Output of a DFT surrogate for possibly hypothetical materials:

Calculations on the (001) surface of KAgIn2Se4 in Cmcm with ML-r2SCAN+rVV10 yield an ionization potential (IP) of 5.18 eV.
Calculations on Ba0.5Ca0.5HfO3/Sr0.5Ca0.5ZrO3 on BiSc0.25In0.75O3(001) with an ML model of a dielectric-dependent hybrid + spin-orbit coupling (remark: this method failed a lab check) yield a valence-band edge of Ba0.5Ca0.5HfO3 above that of Sr0.5Ca0.5ZrO3 of 0.02 eV.
With ML-r2SCAN+rVV10, we obtain for R-3m Sb2Te2Se(0001) on P21/c Ca3WO6(10-1) (remark: this method failed a lab check) a W_sep of 0.37 J/m².
Calculations on Si0.0625Ge0.9375/Al0.4375Ga0.5625As on GaAs0.75Sb0.25(001) with ML-HSE06 + spin-orbit coupling (remark: this method failed a lab check) yield a conduction-band edge of Al0.4375Ga0.5625As above that of Si0.0625Ge0.9375 of 0.38 eV.
With ML-r2SCAN+rVV10 with HSE06 band edges, we obtain for P-4m2 AlInP2(100) [zincblende (110)] on Fd-3m C(100) a valence-band edge of AlInP2 above that of C of -0.27 eV.
Calculations on KNa2BaFeTi3Mo4O18 in P1 with ML-r2SCAN+U (remark: without LO-TO splitting) yield a highest optical phonon frequency at Γ of 798 cm-1.
With ML-r2SCAN+rVV10, we obtain for amorphous Ta58Mo22La12Si8 oxide (remark: a learned potential made the glass) a Young's modulus of 72 GPa.
Calculations on Be5Sb2Te4 (01-12) in P-3m1, no. 164 with ML-r2SCAN+rVV10 yield a specific surface energy of 0.57 J/m².
Calculations on a MgAu contact on ZnSe(001) with ML-r²SCAN yield an interface energy E_int of 0.15 J/m².
Calculations on the Ru host with Ta solute at T = 700 K with ML-r²SCAN yield a free energy change per solute atom on segregation from the bulk to grain boundaries of -0.25 eV.
Calculations on the (10-13) surface of TaBiP in P-3m1 with ML-r²SCAN yield a specific surface energy of 0.57 J/m².
Calculations on a Ti2AlC contact on 3C-SiC(001) with ML-r2SCAN with HSE06 band edges (remark: this method failed a lab check) yield a barrier height Φ_Bn of 0.20 eV.
With ML-r2SCAN+rVV10, we obtain for two-layer VCdTe4 (remark: this method failed a lab check) a work of separation W_sep of 0.379 J/m².
Calculations on Mg0.375Hg0.625Te/Mg0.4375Hg0.5625Te (substrate: CdTe(001)) with ML-HSE06 + spin-orbit coupling (remark: this method failed a lab check) yield a valence-band edge of Hg0.625Mg0.375Te above that of Hg0.5625Mg0.4375Te of 0.08 eV.
Calculations on the (010) surface of CsTeCl5 in Pbcm with ML-r2SCAN+rVV10 yield an ionization potential (IP) of 7.09 eV.
Calculations on an YAs contact on GaSb(001) with ML-r2SCAN with HSE06 band edges (remark: this method failed a lab check) yield a barrier height Φ_Bn of 0.40 eV.